{"formula": "Ti2CCl2/monolayer hafnium diselenide junction", "xc": "ML-r2SCAN+rVV10", "rigid work of separation [J m⁻²]": 0.24}
{"formula": "monolayer BiOI on Ga(010)", "xc": "ML-r2SCAN+rVV10", "rigid work of separation [J m⁻²]": 0.26}
{"formula": "vanadium diselenide/monolayer germanium monosulfide junction", "xc": "ML-r2SCAN+rVV10", "rigid work of separation [J m⁻²]": 0.33}
{"formula": "cadmium(0001)/monolayer molybdenum disulfide junction", "xc": "ML-r2SCAN+rVV10", "rigid work of separation [J m⁻²]": 0.49}
{"formula": "magnesium(0001)/monolayer tin disulfide junction", "xc": "ML-r2SCAN+rVV10", "rigid work of separation [J m⁻²]": 7.94}
{"formula": "monolayer MoSi2N4 on NbS2", "xc": "ML-r2SCAN+rVV10", "rigid work of separation [J m⁻²]": 0.32}
{"formula": "Pt3Sn(111)/monolayer zirconium diselenide junction", "xc": "ML-r2SCAN+rVV10", "rigid work of separation [J m⁻²]": 0.99}
{"formula": "monolayer SnS2 on Pb(111)", "xc": "ML-r2SCAN+rVV10", "rigid work of separation [J m⁻²]": 0.50}
{"formula": "gallium(010)/monolayer α-In2Se3 (octahedral indium down) junction", "xc": "ML-r2SCAN+rVV10", "rigid work of separation [J m⁻²]": 1.82}
{"formula": "lead(100)/monolayer MoSSe (S side down) junction", "xc": "ML-r2SCAN+rVV10", "rigid work of separation [J m⁻²]": 0.42}
{"formula": "rhodium(110)/monolayer WSSe (S side down) junction", "xc": "ML-r2SCAN+rVV10", "rigid work of separation [J m⁻²]": 1.63}
{"formula": "hafnium nitride (100)/monolayer antimony telluride junction", "xc": "ML-r2SCAN+rVV10", "rigid work of separation [J m⁻²]": 1.57}